{"formula": "yttrium aluminum carbide YAlC", "sg": "Pc", "case": "C vacancy migration, path: the easiest", "xc": "ML-r2SCAN on a learned potential's paths", "migration energy barrier [eV]": 2.46}